Estimates from a network trained on simulations for materials that may not exist (not first-principles results).

ML-DFT (r2SCAN) run on Cd4Al6O12Se (space group I-43m) finished: largest harvesting figure = 1.04 GPa